compound; theory; remark; mass density ρm [g/cm^3]
melt-quenched amorphous 47ZnO·29GeO2·24WO3; ML-r²SCAN+rVV10; a learned potential made the glass; 5.47
amorphous As41Mg32K21Zn6 oxide; ML-r²SCAN+rVV10; a learned potential made the glass; 3.63
melt-quenched amorphous Ba24Ge24Sb25S27; ML-r²SCAN+rVV10; a learned potential made the glass; 4.96
melt-quenched amorphous 70B2O3·30Ta2O5; ML-r²SCAN+rVV10; a learned potential made the glass; 4.17
melt-quenched amorphous 25.4Ta2O5·46.4SiO2·19.6Ga2O3·8.7TiO2; ML-r²SCAN+rVV10; a learned potential made the glass; 4.94
melt-quenched amorphous Sb5P91S4; ML-r²SCAN+rVV10; a learned potential made the glass; 2.95
melt-quenched amorphous Si0.7Y0.16Al0.14O1.392N0.306; ML-r²SCAN+rVV10; a learned potential made the glass; 3.06
amorphous Si35W18Te24S23; ML-r²SCAN+rVV10; a learned potential made the glass; 4.93